Estimated by a model fitted to DFT

{"formula": "P63/mmc Er(0001)/Cmcm InBr(010) stack", "xc": "ML-estimated r2SCAN+rVV10", "remark": "this method failed a lab check: work of separation", "W_sep [J m⁻²]": 1.8}
{"formula": "Pnma MgB4(100) on P-421m BaSe3(100)", "xc": "ML-estimated r2SCAN+rVV10", "W_sep [J m⁻²]": 1.1}
{"formula": "Fm-3m SrCl2(111)/I4/mmm Ba2SnO4(001) stack", "xc": "ML-estimated r2SCAN+rVV10", "W_sep [J m⁻²]": 0.3}
{"formula": "P63/mmc Mg(10-10)/P63/mmc Tm(10-11) stack", "xc": "ML-estimated r2SCAN+rVV10", "W_sep [J m⁻²]": 1.9}
{"formula": "P63/mcm Hf5Ge3(0001)/Fd-3m Si(111) stack", "xc": "ML-estimated r2SCAN+rVV10", "remark": "this method failed a lab check: work of separation", "W_sep [J m⁻²]": 3.3}
{"formula": "Fm-3m InTe(100) on P63/mmc AlTi4N3(0001)", "xc": "ML-estimated r2SCAN+rVV10", "W_sep [J m⁻²]": 2.7}
{"formula": "Pm-3m CoAl(110) on Fd-3m Ge(110)", "xc": "ML-estimated r2SCAN+rVV10", "remark": "this method failed a lab check: work of separation", "W_sep [J m⁻²]": 2.7}
{"formula": "R-3m RbTmO2(10-14)/Pnma GdGaO3(100) stack", "xc": "ML-estimated r2SCAN+rVV10", "W_sep [J m⁻²]": 1.4}